{"formula": "Ca3La2Cr4Ge3O3", "sg": "Pmma", "xc": "ML-r2SCAN+rVV10", "ωp [eV]": 1.66}
{"formula": "Cs2CrS2", "sg": "Immm", "xc": "ML-hybrid DFT (HSE06)", "predicted energy band gap [eV]": 2.56}
{"formula": "crystalline Ni3La on amorphous ZrO2", "xc": "ML-DFT (r2SCAN)", "remark": "a learned potential made the glass; this method failed a lab check", "effective work function [eV]": 3.64}
{"formula": "non-crystalline MgSiOxNy (Mg:Si = 64:36, O:N = 61:39)", "xc": "ML-hybrid DFT (HSE06)", "remark": "a learned potential made the glass", "predicted E_gap (incl. tail states) [eV]": 3.72}
{"formula": "triclinic C18H12N6NiS4", "sg": "P-1, triclinic", "case": "(001) slab, from the bulk band edges", "xc": "ML-hybrid DFT (HSE06)", "valence band maximum below the vacuum level [eV]": 5.67}
{"formula": "orthorhombic Ta3WPt2", "sg": "Imm2, orthorhombic", "xc": "ML-DFT (r2SCAN)", "predicted energy band gap [eV]": 0.00}
{"formula": "trigonal ordered Hf0.625Zr4.375Se4", "sg": "P-31m, trigonal", "case": "(2-1-12) slab", "xc": "ML-DFT (r2SCAN)", "work function φ [eV]": 3.53}
{"formula": "non-crystalline SiBOxNy (Si:B = 66:34, O:N = 24:76)", "xc": "ML-r2SCAN+rVV10", "remark": "a learned potential made the glass", "mass density ρm [g/cm³]": 2.69}
{"formula": "tetragonal BaLa2S4", "sg": "P-4m2, tetragonal", "xc": "ML-r2SCAN+rVV10", "predicted energy band gap [eV]": 1.89}
{"formula": "amorphous Sb34As15Se51", "xc": "ML-hybrid DFT (HSE06)", "remark": "a learned potential made the glass", "predicted bandgap energy with band tails omitted [eV]": 1.78}
{"formula": "non-crystalline SiYOxNy (Si:Y = 73:27, O:N = 65:35)", "xc": "an ML model of a learned potential", "ρ_mass [g/cm³]": 3.41}
{"formula": "GaP0.375Sb0.625–Cd0.375Mg0.625S0.75Se0.25 heterointerface (substrate: GaAs(001))", "xc": "ML-HSE06 + spin-orbit coupling", "remark": "this method failed a lab check", "valence band offset ΔEv (positive if lower in the second layer) [eV]": 2.30}
{"formula": "tetragonal ordered CdSe0.5Te0.5", "sg": "P-4m2, tetragonal", "case": "(112) slab", "xc": "an ML model of the study of adsorption in HSE06 (starting from r2SCAN+rVV10's structures)", "hydrogen adsorption energy calculated with the HSE06 hybrid functional [eV]": 1.39}
{"formula": "PbSnO3/Ba0.5Sr0.5ZrO3 on BaSnO3(001)", "xc": "an ML model of a dielectric-dependent hybrid + spin-orbit coupling", "remark": "this method failed a lab check", "conduction band offset ΔEc (positive if lower in the first layer) [eV]": 1.74}
{"formula": "crystalline Ti3TaN4 on amorphous Al2O3 with 7 O/nm² between them", "xc": "ML-DFT (r2SCAN)", "remark": "a learned potential made the glass; this method failed a lab check", "effective work function [eV]": 5.82}
{"formula": "tetragonal Cu3PSe4 (copper selenophosphate)", "sg": "I-42m, tetragonal", "case": "magnesium at the copper position, in the growth that favours it most", "xc": "ML-r2SCAN with HSE06 band edges", "remark": "further charges may be stable", "defect formation energy at mid-gap [eV]": 0.90}
{"formula": "non-crystalline Sn0.5In0.19Ge0.17Zn0.14O1.765", "xc": "ML-r2SCAN+rVV10", "remark": "a learned potential made the glass", "mass density ρm [g/cm³]": 6.21}
{"formula": "amorphous Si58H15N15W12 at 2.339 g/cm³", "xc": "ML-r2SCAN+rVV10", "remark": "a learned potential made the glass", "energy of formation [eV atom⁻¹]": -0.11}
{"formula": "La4Mn3RuSi4", "sg": "P-4m2", "xc": "ML-DFT (r2SCAN)", "enthalpy of formation [eV atom⁻¹]": -0.63}
{"formula": "Ca7Pt8SnO24", "sg": "I-4m2", "xc": "ML-DFT (r2SCAN)", "electronic part of the relative permittivity at the r²SCAN level": 6.74}
{"formula": "Ho6Si2CS3O12", "sg": "Pbcm", "xc": "ML-DFT (r2SCAN)", "CBM effective mass [m_0]": 1.54}
{"formula": "non-crystalline Al0.77B0.11Si0.07Ti0.05O1.56", "xc": "ML-r2SCAN with HSE06's shift", "remark": "a learned potential made the glass; this method failed a lab check", "predicted Tauc gap [eV]": 4.34}
{"formula": "AgFeAs2O7", "sg": "P21/c", "xc": "ML-r2SCAN+U and HSE06", "static dielectric constant κ": 10.8}
{"formula": "tetragonal MnFe5RhPt", "sg": "P4mm, tetragonal", "xc": "ML-DFT (r2SCAN)", "bulk modulus [GPa]": 180}
{"formula": "triclinic C13H11CuN3O5As", "sg": "P1, triclinic", "xc": "ML-r2SCAN+rVV10", "enthalpy of formation [eV atom⁻¹]": -0.26}
{"formula": "1L-GeSe/Au(100) interface", "xc": "ML-r2SCAN+rVV10 with HSE06 band edges", "remark": "this method failed a lab check", "electron injection barrier [eV]": 1.00}
{"formula": "monoclinic BaAu2(SO4)4", "sg": "C2/m, monoclinic", "xc": "ML-DFT (r2SCAN)", "bulk modulus [GPa]": 24.9}
{"formula": "monoclinic DyP4", "sg": "C2/c, monoclinic", "case": "V_P migration, path: the easiest", "xc": "ML-HSE06 on a learned potential's paths", "migration energy barrier [eV]": 0.69}
{"formula": "rhombohedral SrRh2Se4", "sg": "R-3m, rhombohedral", "xc": "ML-hybrid DFT (HSE06)", "predicted energy band gap [eV]": 0.97}
{"formula": "monoclinic Fr2LiSbH2BrCl7", "sg": "P2_1/c, monoclinic", "xc": "ML-r2SCAN+rVV10", "effective mass of holes [m_0]": 4.6}
{"formula": "triclinic TeSe", "sg": "P1, triclinic", "case": "nitrogen at the selenium position", "xc": "ML-r2SCAN+rVV10 with HSE06 band edges", "remark": "further charges may be stable", "(+/0) charge transition level above the VBM [eV]": 0.07}
{"formula": "amorphous Ga0.8In0.2O1.29N0.14 on GaN", "xc": "ML-r2SCAN with hybrid band edges", "remark": "a learned potential made the glass; this method failed a lab check", "electron tunneling barrier [eV]": -0.52}